Estimates for ideal, clean interfaces

Q: What does ML-estimated r2SCAN+rVV10 give for the B-terminated ditungsten boride (001)–zirconium(0001) interface (remark: this method has passed no lab check, and failed one on pairs that react)?
A: The work of separation is 4.72 J/m².

Q: What does ML-estimated r2SCAN+rVV10 give for a tetragonal zirconium dihydride (101)/hexagonal thulium(10-10) junction?
A: The work of separation is 2.36 J/m².

Q: What does ML-estimated r2SCAN+rVV10 give for a cubic cobalt(110)/cubic chromium nitride (100) junction (remark: this method failed a lab check: work of separation)?
A: The work of separation is 2.29 J/m².

Task: estimate the ML-estimated r2SCAN+rVV10 result for a hexagonal AuSn(0001)/cubic calcium fluoride (110) junction (remark: this method failed a lab check: work of separation).
Answer: work of separation 0.32 J/m²

Q: What does ML-estimated r2SCAN+rVV10 give for a rhombohedral Pt2Te3(0001)/monoclinic vanadium pentoxide (001) junction (remark: this method failed a lab check: work of separation)?
A: The work of separation is 0.35 J/m².

Q: What does ML-estimated r2SCAN+rVV10 give for a cubic lanthanum(100)/tetragonal Nb5Ge3(110) junction?
A: The work of separation is 2.79 J/m².

Task: estimate the ML-estimated r2SCAN+rVV10 result for a cubic zirconia(110)/orthorhombic sodium tetrafluoroaluminate (010) junction.
Answer: work of separation 1.28 J/m²

Q: What does ML-estimated r2SCAN+rVV10 give for a tetragonal NbIr(101)/rhombohedral tellurium trioxide (0001) junction (remark: this method failed a lab check: work of separation)?
A: The work of separation is 5.22 J/m².

Q: What does ML-estimated r2SCAN+rVV10 give for a trigonal InSiTe3(0001)/cubic potassium sulfide (111) junction?
A: The work of separation is 0.28 J/m².

Task: estimate the ML-estimated r2SCAN+rVV10 result for the Mo-terminated molybdenum diboride (0001)–tungsten(110) interface (remark: this method has passed no lab check, and failed one on pairs that react).
Answer: work of separation 6.25 J/m²

Q: What does ML-estimated r2SCAN+rVV10 give for Pm-3m RuAl(100) on P-421m BaS3(100) (remark: this method failed a lab check: work of separation)?
A: The work of separation is 3.51 J/m².

Q: What does ML-estimated r2SCAN+rVV10 give for a hexagonal erbium(10-11)/orthorhombic SrSn(010) junction?
A: The work of separation is 1.22 J/m².

Task: estimate the ML-estimated r2SCAN+rVV10 result for a cubic Nb3Au(111)/trigonal lanthanum oxysulfide (0001) junction (remark: this method failed a lab check: work of separation).
Answer: work of separation 2.58 J/m²

Task: estimate the ML-estimated r2SCAN+rVV10 result for a cubic thorium mononitride (100)/cubic TbMg(100) junction.
Answer: work of separation 2.7 J/m²

Task: estimate the ML-estimated r2SCAN+rVV10 result for I41/amd YSi2(001) on Fd-3m Ge(110) (remark: this method failed a lab check: work of separation).
Answer: work of separation 1.43 J/m²

Q: What does ML-estimated r2SCAN+rVV10 give for a cubic NbIr3(110)/cubic calcium(111) junction?
A: The work of separation is 3.38 J/m².

Task: estimate the ML-estimated r2SCAN+rVV10 result for a hexagonal hafnium(0001)/orthorhombic CsCuO(100) junction (remark: this method failed a lab check: work of separation).
Answer: work of separation 1.86 J/m²

Q: What does ML-estimated r2SCAN+rVV10 give for a hexagonal dihafnium sulfide (10-12)/hexagonal lanthanum(0001) junction?
A: The work of separation is 2.49 J/m².

Task: estimate the ML-estimated r2SCAN+rVV10 result for a cubic lanthanum hexaboride (111)/hexagonal Pt2B(10-10) junction.
Answer: work of separation 2.43 J/m²

Q: What does ML-estimated r2SCAN+rVV10 give for the graphite-structured carbon(0001)–scandium(0001) interface (remark: this method failed its lab check)?
A: The work of separation is 1.13 J/m².

Q: What does ML-estimated r2SCAN+rVV10 give for P21/m Ir4Si5(100) on Pbcn Mo2C(101)?
A: The work of separation is 4 J/m².

Task: estimate the ML-estimated r2SCAN+rVV10 result for Pm-3m ScPd3(110) on P4/mmm TiAl(110).
Answer: work of separation 3.79 J/m²

Q: What does ML-estimated r2SCAN+rVV10 give for P63/mmc AuSn(10-10) on Ibam Na3AgO2(001) (remark: this method failed a lab check: work of separation)?
A: The work of separation is 0.88 J/m².

Q: What does ML-estimated r2SCAN+rVV10 give for Pnma Ir2Si(001) on P6/mmm YB2(10-10)?
A: The work of separation is 5.25 J/m².